Estimated by a model fitted to DFT

surrogate r²SCAN+rVV10 run on film of orthorhombic ZrSi(010) on orthorhombic PtGe(001) finished: work of separation = 2.2 J m⁻²
surrogate r²SCAN+rVV10 run on film of orthorhombic Si2N2O(100) on tetragonal SrCu2O2(100) finished: work of separation = 1.6 J m⁻²
surrogate r²SCAN+rVV10 run on Pnnm InS(101) on Fd-3m ZnGa2O4(111) finished: work of separation = 2.1 J m⁻²
surrogate r²SCAN+rVV10 run on film of hexagonal Ti(10-10) on cubic VN(100) finished: work of separation = 4.6 J m⁻²
surrogate r²SCAN+rVV10 run on P4/mbm V3B2(201) on R-3m Sr2NBr(10-14) (remark: this method failed a lab check: work of separation) finished: work of separation = 1.4 J m⁻²
surrogate r²SCAN+rVV10 run on film of cubic InSb(111)A on rhombohedral Sr3P2O8(0001) finished: work of separation = 0.5 J m⁻²
surrogate r²SCAN+rVV10 run on film of body-centered tetragonal In(110) on orthorhombic Cu3Ge(001) finished: work of separation = 1.7 J m⁻²
surrogate r²SCAN+rVV10 run on Fm-3m KCl(100) on Fm-3m KBr(100) finished: work of separation = 0.4 J m⁻²
surrogate r²SCAN+rVV10 run on Im-3m Cr(100) on R-3m Bi4Te3(10-11) (remark: this method failed a lab check: work of separation) finished: work of separation = 1.6 J m⁻²
surrogate r²SCAN+rVV10 run on film of body-centered tetragonal In(001) on cubic NbO(110) finished: work of separation = 1.6 J m⁻²
surrogate r²SCAN+rVV10 run on film of D03 Fe3Al(110) on trigonal HfTe2(0001) finished: work of separation = 0.8 J m⁻²
surrogate r²SCAN+rVV10 run on film of cubic CoSi2(111) on hexagonal SrAgP(10-12) (remark: this method failed a lab check: work of separation) finished: work of separation = 1.6 J m⁻²
surrogate r²SCAN+rVV10 run on film of orthorhombic ScSi(111) on cubic Ge(110) (remark: this method failed a lab check: work of separation) finished: work of separation = 1.9 J m⁻²
surrogate r²SCAN+rVV10 run on film of hexagonal MoSe2(0001) on cubic KBr(100) finished: work of separation = 0.2 J m⁻²
surrogate r²SCAN+rVV10 run on film of cubic PbTe(110) on rhombohedral KLaO2(0001) finished: work of separation = 0.3 J m⁻²
surrogate r²SCAN+rVV10 run on film of cubic LuMg(111) on hexagonal MoSe2(0001) (remark: this method failed a lab check: work of separation) finished: work of separation = 1.3 J m⁻²
surrogate r²SCAN+rVV10 run on film of zinc-blende AlSb(110) on monoclinic PbTi3O7(100) finished: work of separation = 0.7 J m⁻²
surrogate r²SCAN+rVV10 run on film of cubic Fe(110) on zinc-blende BeTe(111)B (remark: this method failed a lab check: work of separation) finished: work of separation = 1.3 J m⁻²
surrogate r²SCAN+rVV10 run on film of cubic ZrRu(110) on cubic RuSi(110) (remark: this method failed a lab check: work of separation) finished: work of separation = 4.7 J m⁻²
surrogate r²SCAN+rVV10 run on film of tetragonal YB4(110) on fcc Cu(100) finished: work of separation = 3.2 J m⁻²
surrogate r²SCAN+rVV10 run on film of rutile IrO2(110) on bcc V(100) finished: work of separation = 5.4 J m⁻²
surrogate r²SCAN+rVV10 run on Fm-3m LaH2(110) on Pnma TiSi(001) finished: work of separation = 1.6 J m⁻²
surrogate r²SCAN+rVV10 run on film of orthorhombic ScGe(010) on hexagonal AuSn(10-10) finished: work of separation = 1.5 J m⁻²
surrogate r²SCAN+rVV10 run on film of cubic RuAl(111) on rhombohedral GeTe(11-20) (remark: this method failed a lab check: work of separation) finished: work of separation = 3.5 J m⁻²